Estimated by a model fitted to DFT

According to ML-HSE06 hybrid DFT, a complex of a P-for-Si substitution and a Be-for-Si substitution in β-silicon nitride [P6_3/m] has a binding energy (positive if they attract) (Be_Si(-2) + P_Si(+1) → Be_Si–P_Si(-1)) of 1.48 eV.
According to ML-predicted HSE06 hybrid DFT, C on La's site next to interstitial Fe in hexagonal La2O3 [P-3m1] has a binding energy (positive if they attract) (Fermi level at mid-gap) of 1.05 eV.
According to estimated HSE06 hybrid DFT, a complex of a vacant As site and a K-for-Al substitution in aluminum arsenide (AlAs) has a binding energy (positive if they attract) (K_Al(0) + v_As(+1) → K_Al–v_As(+1)) of 2.88 eV.
At the surrogate HSE06 hybrid DFT level, Cu on Mg's site next to F on O's site in MgO [Fm-3m] shows a binding energy (positive if they attract) (Cu_Mg(-1) + F_O(+1) → Cu_Mg–F_O(0)) of 0.94 eV.